Predictions of a model fitted to DFT for real and hypothetical materials (not calculations):

With ML-r2SCAN+U+rVV10 and HSE06, we obtain for MnGaSbF₆ [P3] a highest longitudinal piezoelectric charge constant d of 46.4 pC/N.
Calculations on Ca2Ge5N8 [Cc] with ML-DFT-r2SCAN yield a highest longitudinal piezoelectric charge constant d of 2.6 pC/N.
With ML-DFT-r2SCAN, we obtain for Li₂CsFrH₈N₄ [P2₁] a highest longitudinal piezoelectric charge constant d of 2.0 pC/N.
Calculations on AlInCu₂Se₄ [I4̄2m] with ML-r2SCAN+rVV10 and r2SCAN yield a highest longitudinal piezoelectric charge constant d of 1.5 pC/N.
Calculations on NiCu₂La₄Sr₃O₁₂ [Cm] with ML-r2SCAN and HSE06 yield a highest longitudinal piezoelectric charge constant d of 6.8 pC/N.
Calculations on ZnAg₄Ge₂S₇ [Cc] with ML-DFT-r2SCAN yield a highest longitudinal piezoelectric charge constant d of 9.0 pC/N.
Calculations on MgGeTe₂ [R3m] with ML-r2SCAN+rVV10 and r2SCAN yield a highest longitudinal piezoelectric charge constant d of 31.4 pC/N.
With ML-r2SCAN+rVV10 and r2SCAN, we obtain for Ga₃AsTeSe₂ [Cm] a highest longitudinal piezoelectric charge constant d of 3.6 pC/N.
With ML-DFT-r2SCAN, we obtain for GdAl3N4 [Cm] a highest longitudinal piezoelectric charge constant d of 13.1 pC/N.
Calculations on KSbLa₂O₆ [Cc] with ML-DFT-r2SCAN yield a highest longitudinal piezoelectric charge constant d of 4.7 pC/N.
Calculations on In₆YCsTe₁₀ [Cm] with ML-DFT-r2SCAN yield a highest longitudinal piezoelectric charge constant d of 8.5 pC/N.
Calculations on Pu₃Co₂O₈ [P1] with ML-r2SCAN+U and HSE06 yield a highest longitudinal piezoelectric charge constant d of 7.1 pC/N.